Properties predicted by machine learning for materials that may not exist:

[ML-r²SCAN+rVV10] B2OSc3 [P-3m1], (10-12) facet: work function Φ = 3.15 eV
[ML-HSE06] ordered Mg0.4Zn0.6Se [I-4m2], (001) facet, from the bulk band edges: ionization energy = 6.36 eV
[ML-r2SCAN] Yb3Si5 contact on CdTe(001): energy per unit interface area = 0.14 J/m^2
[ML-r2SCAN] LaO2Zn [P4/nmm]: estimated E_gap = 0.00 eV
[ML-r²SCAN+rVV10] amorphous Se-Si-Sb (24 at.% Si and 10 at.% Sb, balance Se) (remark: a learned potential made the glass): density = 3.75 g/cm^3
[ML-r2SCAN] AsOPrZn [P4/nmm]: average linear thermal expansivity at T = 300 K = 12.3 ppm/K
[ML-HSE06] ordered Al0.5Ga1.5FeI9 [Ccc2]: estimated E_gap = 2.01 eV
[ML-r2SCAN] IrRh5Sc12Zr3 [P4/nmm]: ΔHf = -0.61 eV/atom
[ML-r²SCAN with HSE06 band edges] As2Cd4Se3Sn [I-4m2], tin-on-arsenic antisite defect (Sn_{As}), defect formation energy minimized over growth conditions (remark: further charges may be stable): formation energy (EF = Eg/2) = 1.00 eV
[ML-r2SCAN] PdPt [Pm-3m], neutral Pd vacancy, Pd-rich: formation energy = 0.88 eV
[ML-HSE06] Fe2Na3S4 [Pnma], sulfur-on-iron antisite defect (S_{Fe}) (remark: further charges may be stable): (+1/0) donor level above the valence band = 0.66 eV
[ML-r²SCAN+rVV10] amorphous silicon lutetium phosphorus oxide (Si0.53Lu0.34P0.13O1.895) (remark: a learned potential made the glass): energy of formation from the elements = -3.15 eV/atom